Estimates, from a fitted model

Each compound, then its ML-estimated polycrystalline Young's modulus [GPa]
Al8Co3 is 210
Ge4Nb4Y3 (space group Immm, #71) is 170
MgSnAgSe3 is 47
Ti0.9Zr0.1Ge is 210
La2Co15.81Ti1.19 is 140
Gd2Mg2Zn4O9 is 150
Sm7W3 is 67
ZrC0.912N0.048 is 400
Al3La2 is 90
Fe3HfSb is 180
Pr1.25Ce0.75Re3B6 is 300
Ni1.52Co0.48B is 280
TiC0.71N0.29 is 490
LaMn2 is 62
Ti4GeC3 is 330
B6Ge is 150
GaAs0.06N0.94 is 260
AsBa3N is 42
HfNb4CAs4 is 220
NbO7Tb3 (space group Fm-3m, #225) is 200
HfNbTaTiPd0.11V0.89C5 is 460
Nb4.78Pd8.22 is 220
Al2MnO7Sm2 is 200
Ti0.83V0.17C (space group Fm-3m, #225) is 470